Estimated by a model fitted to DFT

crystal  functional  remark  work of separation [J m⁻²]
tetragonal TaMoN(001) deposited on D03-ordered Fe$_3$Al(100)  ML-estimated r²SCAN+rVV10  -  2.6
β-Co(110) deposited on zircon-type TbPO$_4$(100)  ML-estimated r²SCAN+rVV10  this method failed a lab check: work of separation  1.1
monoclinic Zn$_3$Mo$_2$O$_9$(001) deposited on monoclinic As$_2$Te$_3$(001)  ML-estimated r²SCAN+rVV10  -  0.3
P63/mmc VP(10-10) on Fm-3m ZrN(100)  ML-estimated r²SCAN+rVV10  -  1.9
Fd-3m LaRh2(111) on P63/mcm Ta5N6(0001)  ML-estimated r²SCAN+rVV10  -  3.6
orthorhombic Ti$_3$B$_4$(001) deposited on trigonal CaMg$_2$Sb$_2$(10$\bar{1}$1)  ML-estimated r²SCAN+rVV10  this method failed a lab check: work of separation  1.3
HfSiO$_4$(101) (zircon type) with a CoAl(110) overlayer  ML-estimated r²SCAN+rVV10  this method failed a lab check: a work of adhesion's change between two substrates  1.3
monoclinic Pt$_6$Si$_5$(001) deposited on orthorhombic Y$_4$C$_5$(100)  ML-estimated r²SCAN+rVV10  -  2.7
Fm-3m Pt(100) on P63/mmc Hf(10-11)  ML-estimated r²SCAN+rVV10  -  6.8
body-centered cubic Li(110) deposited on hexagonal NiSb(10$\bar{1}$0)  ML-estimated r²SCAN+rVV10  -  1.9
P-31m Ta2N(10-10) on P6/mmm NbB2(11-20)  ML-estimated r²SCAN+rVV10  -  4.2
Fm-3m Pt(111) on Pbam Y4C5(110)  ML-estimated r²SCAN+rVV10  -  3.6
β-Ta$_2$N(0001) deposited on orthorhombic CaAg(010)  ML-estimated r²SCAN+rVV10  -  2.2
rhombohedral FeBO$_3$(10$\bar{1}$1) deposited on orthorhombic SnS(100)  ML-estimated r²SCAN+rVV10  -  0.5
monoclinic Ta$_6$S(001) deposited on orthorhombic Ni$_2$Si(001)  ML-estimated r²SCAN+rVV10  -  5.1
P63/mmc Ti2AlC(0001) on P6/mmm LaZn5(10-10)  ML-estimated r²SCAN+rVV10  -  3.4
C49 ZrSi$_2$(010) deposited on orthorhombic Mo$_2$C(101)  ML-estimated r²SCAN+rVV10  -  4.6
cubic ScPt$_3$(111) deposited on trigonal MgO$_2$H$_2$(0001)  ML-estimated r²SCAN+rVV10  this method failed a lab check: work of separation  1
hexagonal ScB$_2$(0001) deposited on rhombohedral SmSI(0001)  ML-estimated r²SCAN+rVV10  this method failed a lab check: work of separation  1
hexagonal AuSn(10$\bar{1}$0) deposited on rhombohedral NaInS$_2$(10$\bar{1}$4)  ML-estimated r²SCAN+rVV10  this method failed a lab check: work of separation  0.5
Fm-3m Al(100) on Pnma BiF3(101)  ML-estimated r²SCAN+rVV10  this method failed a lab check: work of separation  1.1
L12 Ni$_3$Si(100) deposited on orthorhombic Mo$_2$C(111)  ML-estimated r²SCAN+rVV10  -  4.7
cubic InAs(100) deposited on cubic Cs$_2$GeF$_6$(110)  ML-estimated r²SCAN+rVV10  -  0.3
cubic BeSe(111)A deposited on trigonal SrMg$_2$N$_2$(0001)  ML-estimated r²SCAN+rVV10  -  2.1